Formula & Symmetry & Theory & Interband ε2 (5 eV) \\
\hline
Zr2PTe2 & #166 & ML-r2SCAN meta-GGA & 9.0 \\
In2AlIr2Y3As & #38 & ML-r2SCAN meta-GGA & 8.46 \\
NiCa2 & #63 & ML-r2SCAN meta-GGA & 2.12 \\
Pt4CuSr2Ge3 & #115 & ML-r2SCAN meta-GGA & 5.68 \\
Zn5CuRh4 & #83 & ML-r2SCAN meta-GGA & 6.09 \\
Sc6As2P3S & C2/m & ML-r2SCAN meta-GGA & 8.8 \\
Al5Pt2Ba & #71 & ML-r2SCAN meta-GGA & 6.46 \\
MgPdIn2 & Cmcm & ML-r2SCAN meta-GGA & 3.92 \\
Au2MoAl5 & I4mm & ML-r2SCAN meta-GGA & 10.4 \\
NCr2Pt & Cmcm & ML-r2SCAN meta-GGA & 8.36 \\
SnIn3Pd & #12 & ML-r2SCAN meta-GGA & 3.52 \\
Zr4GeW4 & I4/mmm & ML-r2SCAN meta-GGA & 14.0 \\
IrAu3Mg2 & #194 & ML-r2SCAN meta-GGA & 5.30 \\
AgNi3Y2Si4 & #115 & ML-r2SCAN meta-GGA & 8.7 \\
Ti2Ni2As & P4/mbm & ML-r2SCAN meta-GGA & 9.1 \\
CaGaBi & P21/c & ML-r²SCAN+rVV10 & 6.78 \\
Sn4PtPd2 & #61 & ML-r2SCAN meta-GGA & 6.99 \\
GaInPd & #62 & ML-r2SCAN meta-GGA & 5.66 \\
IrInBi & F-43m & ML-r2SCAN meta-GGA & 8.7 \\
Mn2CuAg6Pt5 & R-3m & ML-r2SCAN meta-GGA & 5.15 \\
Ga2InPd8 & #12 & ML-r2SCAN meta-GGA & 5.66 \\
Ti5Ge3Si & #193 & ML-r2SCAN meta-GGA & 13.1 \\
Sn2AuMgGa & #129 & ML-r2SCAN meta-GGA & 3.11 \\
RhMg8Si2 & #71 & ML-r2SCAN meta-GGA & 3.96 \\
AlPd6Y12 & #204 & ML-r2SCAN meta-GGA & 5.84 \\
Y2MgCo & P4/mmm & ML-r2SCAN meta-GGA & 5.60 \\
Y2AuSr & #12 & ML-r2SCAN meta-GGA & 4.25 \\
GaHfPd2 & #194 & ML-r2SCAN meta-GGA & 9.6 \\
Pd2Ni2FeZnSc2 & #14 & ML-r2SCAN meta-GGA & 7.95 \\
Ba2SiBi5 & #107 & ML-r²SCAN+rVV10 & 5.66 \\
MgScGe4 & #140 & ML-r2SCAN meta-GGA & 9.0 \\
InPt6Ge & #187 & ML-r2SCAN meta-GGA & 8.03 \\